All results below come from a machine-learned surrogate that estimates what the named method would give; none is a calculation or measurement. Some random noise has been added.

Entry for the nearest-neighbour pair of one Sr atom in place of a host Al atom and one Al atom in an interstitial position in θ-Al2O3: surrogate HSE06 neutral-pair binding energy = about 6.7 eV.
Note that the surrogate HSE06 defect binding energy (pair and separate parts all uncharged, positive means bound) for the 1NN complex of a single F vacancy with Hf on the Ca sublattice in CaF2 is -1.1 eV.
For the neutral-state binding energy of Si2N2O containing Se occupying one O site and Sb at a site normally held by O as nearest neighbours, surrogate HSE06 yields -0.4 eV.
The short answer is that the surrogate HSE06 pairing energy (isolated neutral defects minus neutral pair, positive if bound) for Sc2O3 with the Ni interstitial sitting right next to interstitial Al is 0.4 eV.
System: Si occupying one W site adjacent to the Zr_i defect in bulk 2H-WS2; functional: surrogate HSE06; neutral-pair binding energy: about 1.9 eV.
For reference, the surrogate HSE06 association energy (energy released on pairing, with all species neutral) for a single Fe atom replacing Si immediately neighbouring S occupying one C site in 4H-SiC is 3.99 eV.
This section concerns a vacancy on the As sublattice immediately neighbouring substitutional Ni on the B site in zinc-blende BAs (remark: all defects neutral), whose defect-defect binding energy in surrogate HSE06 is about 3.0 eV.
System: substitutional Sc on the Zn site with interstitial Mn as its nearest neighbour in InGaZnO4; functional: surrogate HSE06; neutral binding energy (referenced to the two isolated neutral defects, positive if pairing is favoured): 0.3 eV.
Note on GaAs (F-43m) with the Bi_As substitutional defect sitting right next to the B-on-Ga substitution: neutral binding energy (referenced to the two isolated neutral defects, positive if pairing is favoured) with surrogate HSE06 is 0.5 eV.
The entry for a defect pair in bulk 2H-WSe2 with C occupying one W site next to one Ta atom in place of a host W atom records the surrogate HSE06 neutral binding energy (referenced to the two isolated neutral defects, positive if pairing is favoured) as about -0.3 eV.
For interstitial Na adjacent to substitutional Al on the Ga site in GaAs, the neutral-pair binding energy (positive when the pair is more stable than its separate neutral parts) at the surrogate HSE06 level of theory is 0.68 eV.
Method: surrogate HSE06; property: binding energy (cost of moving the two defects far apart, all species neutral); structure: a pair of adjacent defects in diamond comprising a single Cr interstitial and a single Ni interstitial; value: 3.9 eV.
Evaluating the neutral-pair binding energy (positive when the pair is more stable than its separate neutral parts) for SiO2 containing the Ge_Si substitutional defect and the As_Si substitutional defect as nearest neighbours with surrogate HSE06 gives about 1.3 eV.
